Estimated by a model fitted to DFT

DyH2(110) [Fm-3m]/VRh3(100) [Pm-3m]
functional: estimated r²SCAN+rVV10
work of separation: 2.87 J/m²

TbZn(110) [Pm-3m]/TaAs2(20-1) [C2/m]
functional: estimated r²SCAN+rVV10
work of separation: 2.61 J/m²

P6/mmm SrAg5(10-10) on Fm-3m Al(110)
functional: estimated r²SCAN+rVV10
work of separation: 1.84 J/m²

MoSi2(110) [I4/mmm]/ScAs(100) [Fm-3m]
functional: estimated r²SCAN+rVV10
work of separation: 2.08 J/m²

Ta(110) [Im-3m]/Au(111) [Fm-3m]
functional: estimated r²SCAN+rVV10
work of separation: 4.12 J/m²

V(111) [Im-3m]/DyH2(111) [Fm-3m]
functional: estimated r²SCAN+rVV10
work of separation: 2.52 J/m²

VTc(110) [Pm-3m]/KTbS2(10-14) [R-3m]
functional: estimated r²SCAN+rVV10
remark: this method failed a lab check: work of separation
work of separation: 1.87 J/m²

Na(110) [Im-3m]/BaNbO3(111) [Pm-3m]
functional: estimated r²SCAN+rVV10
work of separation: 0.9 J/m²

Ni(111) on Ca-ended CaTiO3(010) (orthorhombic perovskite structure)
functional: estimated r²SCAN+rVV10
remark: this method failed a lab check: a work of adhesion's change between two substrates
work of separation: 1.19 J/m²

Fm-3m ScSe(100) on P-43m Cu3TaSe4(100)
functional: estimated r²SCAN+rVV10
remark: this method failed a lab check: work of separation
work of separation: 1.19 J/m²

PtSe2(0001) [P-3m1]/AlGaN2(010) [Pmc21] [wurtzite (10-10)]
functional: estimated r²SCAN+rVV10
remark: this method failed a lab check: work of separation
work of separation: 0.53 J/m²

I-42m Cu2CdGeSe4(001) on Pm-3m CsPbCl3(100)
functional: estimated r²SCAN+rVV10
work of separation: 0.42 J/m²

SiO2(101) [P41212]/Na3P(10-10) [P63/mmc]
functional: estimated r²SCAN+rVV10
work of separation: 2.5 J/m²

Cr(110) [Im-3m]/Au(100) [Fm-3m]
functional: estimated r²SCAN+rVV10
work of separation: 3.88 J/m²

BaPd(010) [Cmcm]/TlI(001) [Cmcm]
functional: estimated r²SCAN+rVV10
remark: this method failed a lab check: work of separation
work of separation: 0.72 J/m²

P63/mmc MnAs(10-10) on R-3m PdCoO2(01-15)
functional: estimated r²SCAN+rVV10
work of separation: 1.9 J/m²

RuAl(110) [Pm-3m]/Cu2GeS3(010) [Cc]
functional: estimated r²SCAN+rVV10
remark: this method failed a lab check: work of separation
work of separation: 2.54 J/m²

Hf5Te4(110) [I4/m]/C(0001) [P63/mmc]
functional: estimated r²SCAN+rVV10
work of separation: 0.38 J/m²

P4/mcc TaTe4(100) on P4/mmm TiAl(101)
functional: estimated r²SCAN+rVV10
work of separation: 1.25 J/m²

CoAl(110) [Pm-3m]/Th(110) [Fm-3m]
functional: estimated r²SCAN+rVV10
work of separation: 2.86 J/m²

LaNi2(110) [Fd-3m]/Co(111) [Fm-3m]
functional: estimated r²SCAN+rVV10
work of separation: 3.29 J/m²

Fm-3m Cu(100) on I4/mcm W2B(001)
functional: estimated r²SCAN+rVV10
work of separation: 4.7 J/m²

I4/mcm CuAl2(110) on Pm-3m ScRh3(111)
functional: estimated r²SCAN+rVV10
work of separation: 4.34 J/m²

Pd2B(010) [Pnnm]/Hf2Si(001) [I4/mcm]
functional: estimated r²SCAN+rVV10
work of separation: 4.17 J/m²

C2/m Pt3Si(10-1) on Pm-3m NbIr3(100)
functional: estimated r²SCAN+rVV10
work of separation: 4.63 J/m²

Cd(10-10) [P63/mmc]/HfGe2(021) [Cmcm]
functional: estimated r²SCAN+rVV10
work of separation: 1.23 J/m²

TaSb2(001) [C2/m]/MgTiO3(01-12) [R-3]
functional: estimated r²SCAN+rVV10
remark: this method failed a lab check: work of separation
work of separation: 2.36 J/m²

Ta6S(001) [C2/c]/Nb4AlC3(0001) [P63/mmc]
functional: estimated r²SCAN+rVV10
work of separation: 4.19 J/m²

I-4 Zr3Te(100) on Fm-3m YSe(100)
functional: estimated r²SCAN+rVV10
work of separation: 1.66 J/m²

CdSnP2(101) [I-42d]/RbTmO2(0001) [R-3m]
functional: estimated r²SCAN+rVV10
work of separation: 0.37 J/m²

BaSrTi2O6(110) [I4mm] [perovskite (100)]/CaPtO3(010) [Cmcm]
functional: estimated r²SCAN+rVV10
work of separation: 1.53 J/m²

Ag3Sn(100) [Pmmn]/SrZrN2(10-14) [R-3m]
functional: estimated r²SCAN+rVV10
remark: this method failed a lab check: work of separation
work of separation: 0.97 J/m²